Estimated by a model fitted to DFT

With ML-estimated HSE06, we obtain for oxygen substituting for nitrogen next to tin replacing an aluminum atom in wurtzite AlN a neutral binding energy of 2.97 eV.
With ML-estimated HSE06, we obtain for Ru at a site normally held by Si directly beside one Bi atom in place of a host Si atom in 4H-SiC a stabilization energy of the pair in Bi_Si(+1) + Ru_Si(0) → Bi_Si–Ru_Si(+1) of 0.24 eV.
Calculations on C in place of one O atom next to interstitial Si in α-quartz SiO2 with ML-estimated HSE06 yield a binding energy (positive if they attract) (C_O(0) + Si_i(0) → C_O–Si_i(0)) of 5.25 eV.
With ML-predicted HSE06, we obtain for the Mg_Hf-Fe_i complex in ferroelectric orthorhombic HfO2 an energy gain upon Mg_Hf(-2) + Fe_i(+3) → Mg_Hf–Fe_i(+1) of 2.18 eV.
With surrogate HSE06, we obtain for one Sn atom in place of a host Al atom paired with Ta occupying one Al site at nearest-neighbour distance in α-Al2O3 a binding energy evaluated at the valence band's top of -0.84 eV.
With ML-estimated HSE06, we obtain for a complex of Al at a site normally held by Zr and substitutional Ta on the Zr site at nearest-neighbour separation in monoclinic ZrO2 (P21/c) a Fermi-level-dependent binding energy at mid-gap of 0.34 eV.